crystal & symmetry & case & functional & remark & result \\
\hline
Zn2As2SeS & C2 & - & ML-r²SCAN+rVV10 & - & G-modulus 30.3 GPa \\
double-layer Zn$_2$Al$_2$Se$_5$ & - & - & ML-r²SCAN+rVV10 & this method failed a lab check & work of separation 0.304 J/m² \\
Sr2Ca2Sc2Br7Cl7 & P-1 & Sc and Sr on each other's sites, charge: 0 & ML-r2SCAN & - & formation energy of a close antisite pair 1.55 eV \\
a-S$_{61}$Te$_{20}$Ga$_{14}$Si$_5$ & - & - & ML-r²SCAN+D3 & a learned potential made the glass & estimated band gap (tail states excluded) 1.22 eV \\
rhombohedral Pb$_4$Sb$_2$Te$_2$S$_5$ & R-3m & neutral vacancy on the S sublattice (V$_{S}$), S-rich growth conditions & ML-r²SCAN+rVV10 & - & E$_f$ 1.92 eV \\
trigonal PtSeS & P3m1 & - & ML-HSE06 & - & ε$_{inf}$ 17.0 \\
monoclinic MoAlSr$_2$O$_6$ & P2$_1$/c & Al–Mo antisite pair, charge: 0 & ML-r²SCAN+U & - & formation energy of a close antisite pair 0.62 eV \\
triclinic La$_2$C$_2$O$_7$ & P-1 & neutral vacancy on the C sublattice (V$_{C}$), C-rich growth conditions & ML-r2SCAN & - & E$_f$ 6.18 eV \\